Learned estimates of DFT results for real and hypothetical materials.

Calculations on Ba3Co2Ge4O14 (C2, #5) with ML-r²SCAN+U and HSE06 yield a static ε_r of 11.0.
Calculations on CuSi2O5 (C2/c, #15) with ML-HSE06 yield an estimated VBM–CBM gap of 4.37 eV.
With ML-r²SCAN+rVV10, we obtain for Mg4Te3S (Pmm2, #25) an effective mass of electrons of 0.265 m_0.
With ML-r2SCAN, we obtain for amorphous Ni16Si74Zr10 (remark: a learned potential made the glass) a mass density (ρ) of 4.57 g cm⁻³.
Calculations on Ca3Mn8Si3 (C2/m, #12) with ML-r2SCAN yield a free-carrier plasma frequency of 1.59 eV.
With ML-r2SCAN, we obtain for Cs2Fe(H2P2S7)2·2H2O (P-1, #2) a static ε_r of 6.10.
Calculations on TiSe deposited on AlN(0001) with ML-r²SCAN with HSE06 band edges (remark: this method failed a lab check) yield an electron barrier height of 1.39 eV.
Calculations on AgBeAlTe3 (C2221) with ML-r²SCAN+rVV10 yield an effective mass of holes of 0.58 m_0.